Machine-learning estimates, not calculations

surrogate r²SCAN+rVV10 run on LaPt2(110) on Nb2GaC(0001) finished: W_sep = 4.1 J/m²
surrogate r²SCAN+rVV10 run on Fm-3m Pt(100) on Pnma Co2Si(101) finished: W_sep = 4.79 J/m²
surrogate r²SCAN+rVV10 run on TmMg(110) on CuMnAs(100) finished: W_sep = 2.46 J/m²
surrogate r²SCAN+rVV10 run on Al2O3(11−20) (corundum structure)–La(111) interface (remark: this method failed a lab check: a work of adhesion's change between two substrates) finished: W_sep = 1.62 J/m²
surrogate r²SCAN+rVV10 run on ScS(100) on CdCl2(0001) (remark: this method failed a lab check: work of separation) finished: W_sep = 0.37 J/m²
surrogate r²SCAN+rVV10 run on Ag(100) on AcOBr(001) (remark: this method failed a lab check: work of separation) finished: W_sep = 0.34 J/m²
surrogate r²SCAN+rVV10 run on CoAl(100) on ScPt3(111) finished: W_sep = 4.41 J/m²
surrogate r²SCAN+rVV10 run on Zr2InN(0001) on Cr2AlC(10-10) finished: W_sep = 3 J/m²
surrogate r²SCAN+rVV10 run on Fe3Al2Si4(001) on Al(100) finished: W_sep = 2.95 J/m²
surrogate r²SCAN+rVV10 run on BaWO4(101) (scheelite structure)–Sr(111) interface (remark: this method failed a lab check: a work of adhesion's change between two substrates) finished: W_sep = 0.75 J/m²
surrogate r²SCAN+rVV10 run on I-4 Ni3P(110) on Pm-3m Ti3InN(100) finished: W_sep = 3.78 J/m²
surrogate r²SCAN+rVV10 run on LaGaO3(120) (orthorhombic perovskite structure)–Os(0001) interface (remark: this method failed a lab check: a work of adhesion's change between two substrates) finished: W_sep = 1.46 J/m²
surrogate r²SCAN+rVV10 run on Bi2Ir2O7(100) on WO3(001) (remark: this method failed a lab check: work of separation) finished: W_sep = 0.65 J/m²
surrogate r²SCAN+rVV10 run on VN(100) on FeNi(001) finished: W_sep = 3.69 J/m²
surrogate r²SCAN+rVV10 run on TiAl(101) on ZnAl2Se4(100) (remark: this method failed a lab check: work of separation) finished: W_sep = 1.15 J/m²
surrogate r²SCAN+rVV10 run on PdHg(101) on Ag4SiO4(101) (remark: this method failed a lab check: work of separation) finished: W_sep = 1.41 J/m²
surrogate r²SCAN+rVV10 run on HoRh(110) on MgTa2O6(101) (remark: this method failed a lab check: work of separation) finished: W_sep = 1.83 J/m²
surrogate r²SCAN+rVV10 run on bcc W(110) on SrZn2P2(10-11) (remark: this method failed a lab check: work of separation) finished: W_sep = 1.97 J/m²
surrogate r²SCAN+rVV10 run on MnSb(10-11) on CuAu(110) finished: W_sep = 2.16 J/m²
surrogate r²SCAN+rVV10 run on I4/mmm NbGa3(001) on C2/m Ta2Te3(20-1) finished: W_sep = 0.73 J/m²
surrogate r²SCAN+rVV10 run on KDyS2(10-14) on RbTbS2(10-14) finished: W_sep = 1.01 J/m²
surrogate r²SCAN+rVV10 run on Pm-3m ScAl3(110) on Cmcm Zr3AlN(021) finished: W_sep = 2.86 J/m²
surrogate r²SCAN+rVV10 run on P63/mmc InSe(0001) on Fm-3m LiH(100) finished: W_sep = 0.27 J/m²
surrogate r²SCAN+rVV10 run on WO2(100) (tugarinovite structure)–Os(0001) interface (remark: this method has passed no lab check, and failed one on pairs that react) finished: W_sep = 2.28 J/m²
surrogate r²SCAN+rVV10 run on K3AuO(110) on Cs2TeCl6(110) finished: W_sep = 0.32 J/m²
surrogate r²SCAN+rVV10 run on I4/m Ti5Se4(100) on Fm-3m Pt(111) finished: W_sep = 2.54 J/m²
surrogate r²SCAN+rVV10 run on P-421c Pd4S(001) on Fm-3m KBr(100) (remark: this method failed a lab check: work of separation) finished: W_sep = 0.64 J/m²
surrogate r²SCAN+rVV10 run on ZrRu(100) on V3Sb(100) finished: W_sep = 4.49 J/m²
surrogate r²SCAN+rVV10 run on Tl(10-11) on hexagonal BN(0001) (remark: this method failed a lab check: work of separation) finished: W_sep = 0.39 J/m²
surrogate r²SCAN+rVV10 run on NbRu(101) on V6Si5(011) finished: W_sep = 4.12 J/m²
surrogate r²SCAN+rVV10 run on MoB2(01−12) (rhombohedral MoB2 structure)–V(110) interface (remark: this method has passed no lab check, and failed one on pairs that react) finished: W_sep = 5.36 J/m²
surrogate r²SCAN+rVV10 run on Pm-3m BaSnO3(110) on Fm-3m Cs2PbCl6(110) finished: W_sep = 0.6 J/m²